Output of a DFT surrogate for known or invented materials (not calculations):

## Hf2Pd on Si(111), with segregated Se
ML-r²SCAN with HSE06 band edges results
remark: this method failed a lab check
electron barrier: 0.35 eV

## ZrAs on β-Ga2O3(001)
ML-r²SCAN with HSE06 band edges results
remark: this method failed a lab check
electron barrier: -0.06 eV

## Mo₃Ge/AlGaN₂(0001̄) interface
ML-r²SCAN with HSE06 band edges results
remark: this method failed a lab check
electron barrier: 1.87 eV

## Ti₅Ge₃/InAlP₂(110) interface
ML-r²SCAN with HSE06 band edges results
remark: this method failed a lab check
electron barrier: 0.94 eV

## WGe₂/AlN(0001) interface
ML-r²SCAN with HSE06 band edges results
remark: this method failed a lab check
electron barrier: 2.71 eV

## LaS/SiGe(001) interface
ML-r²SCAN with HSE06 band edges results
remark: this method failed a lab check
electron barrier: 0.76 eV

## NbC/AlAs(001) interface
ML-r²SCAN with HSE06 band edges results
remark: this method failed a lab check
electron barrier: 0.76 eV

## ZrIr2 on 6H-SiC(0001)
ML-r²SCAN with HSE06 band edges results
remark: this method failed a lab check
electron barrier: 1.26 eV

## Hf₅Ga₃/AlN(0001) interface
ML-r²SCAN with HSE06 band edges results
remark: this method failed a lab check
electron barrier: 2.21 eV

## PdCu₃/6H-SiC(0001̄) interface
ML-r²SCAN with HSE06 band edges results
remark: this method failed a lab check
electron barrier: 1.07 eV

## Fe on AlP(110)
ML-r²SCAN with HSE06 band edges results
remark: this method failed a lab check
electron barrier: 0.62 eV

## CoIn₂/GaAs(001) interface
ML-r²SCAN with HSE06 band edges results
remark: this method failed a lab check
electron barrier: 0.70 eV

## MgCu₂/BAs(001) interface
ML-r²SCAN with HSE06 band edges results
remark: this method failed a lab check
electron barrier: 1.24 eV

## PtSi/AlN(0001̄) interface
ML-r²SCAN with HSE06 band edges results
remark: this method failed a lab check
electron barrier: 2.26 eV

## Pt₃Te₄/Si(001) interface
ML-r²SCAN with HSE06 band edges results
remark: this method failed a lab check
electron barrier: 0.67 eV

## TiSi/AlN(0001̄) interface
ML-r²SCAN with HSE06 band edges results
remark: this method failed a lab check
electron barrier: 2.15 eV

## RhSn₂/Ge(001) interface
ML-r²SCAN with HSE06 band edges results
remark: this method failed a lab check
electron barrier: 0.66 eV

## YRh on SiGe(001)
ML-r²SCAN with HSE06 band edges results
remark: this method failed a lab check
electron barrier: 0.41 eV

## NiGe/ZnO(0001̄) interface
ML-r²SCAN with HSE06 band edges results
remark: this method failed a lab check
electron barrier: -0.03 eV

## BeAu/GaAs(001) interface
ML-r²SCAN with HSE06 band edges results
remark: this method failed a lab check
electron barrier: 0.77 eV

## Cu₂As/Ge(111) interface
ML-r²SCAN with HSE06 band edges results
remark: this method failed a lab check
electron barrier: 0.54 eV

## TiB/β-Ga₂O₃(001) interface
ML-r²SCAN with HSE06 band edges results
remark: this method failed a lab check
electron barrier: -0.10 eV

## Zr₃Cu₄Si₂/diamond(001) interface
ML-r²SCAN with HSE06 band edges results
remark: this method failed a lab check
electron barrier: 3.91 eV

## Ni2P on Si(110), with segregated Cl
ML-r²SCAN with HSE06 band edges results
remark: this method failed a lab check
electron barrier: 0.42 eV

## ScNi2 on O-terminated diamond(110)
ML-r²SCAN with HSE06 band edges results
remark: this method failed a lab check
electron barrier: 3.64 eV

## LaS/H-terminated diamond(001) interface
ML-r²SCAN with HSE06 band edges results
remark: this method failed a lab check
electron barrier: 3.90 eV

## LaC2 on InAlAs2(001)
ML-r²SCAN with HSE06 band edges results
remark: this method failed a lab check
electron barrier: 0.18 eV

## PdSn₃/Si(001) interface
ML-r²SCAN with HSE06 band edges results
remark: this method failed a lab check
electron barrier: 0.61 eV

## W₂B/c-BN(001) interface
ML-r²SCAN with HSE06 band edges results
remark: this method failed a lab check
electron barrier: 2.96 eV

## YH₂/BP(001) interface
ML-r²SCAN with HSE06 band edges results
remark: this method failed a lab check
electron barrier: 0.84 eV

## ScNi₂Ga/CdTe(001) interface
ML-r²SCAN with HSE06 band edges results
remark: this method failed a lab check
electron barrier: 0.10 eV

## PdCu/AlN(0001̄) interface
ML-r²SCAN with HSE06 band edges results
remark: this method failed a lab check
electron barrier: 3.83 eV